Pu2NbAgIr2Al2 (P-4m2, tetragonal); ML-r2SCAN; unscreened Drude plasma frequency ħω_p 1.6 eV
Ni4RhZn2Al (I4mm, tetragonal); ML-r2SCAN; unscreened Drude plasma frequency ħω_p 4.3 eV
NiZn2 (P-3m1, trigonal); ML-r2SCAN; unscreened Drude plasma frequency ħω_p 7.0 eV
Zr2Ni5Sn (Pbam, orthorhombic); ML-r2SCAN; unscreened Drude plasma frequency ħω_p 2.3 eV
MoSi (P-6m2, hexagonal); ML-r2SCAN; unscreened Drude plasma frequency ħω_p 4.0 eV
Cu13As2 (P-1, triclinic); ML-r2SCAN; unscreened Drude plasma frequency ħω_p 5.0 eV
MgRuPtGa (Pmmm, orthorhombic); ML-r2SCAN; unscreened Drude plasma frequency ħω_p 5.4 eV
La8Sc3Ga22 (Cmce); ML-r2SCAN; unscreened Drude plasma frequency ħω_p 2.3 eV
Au4GeSn8 (Pmm2, orthorhombic); ML-r2SCAN; unscreened Drude plasma frequency ħω_p 4.6 eV
Rh2CuIn (Fm-3m, cubic); ML-r2SCAN; unscreened Drude plasma frequency ħω_p 5.6 eV
SrNi6Sb4 (P-6m2, hexagonal); ML-r2SCAN; unscreened Drude plasma frequency ħω_p 3.6 eV
Mo2Pd4CuAl3 (P-4m2, tetragonal); ML-r2SCAN; unscreened Drude plasma frequency ħω_p 4.0 eV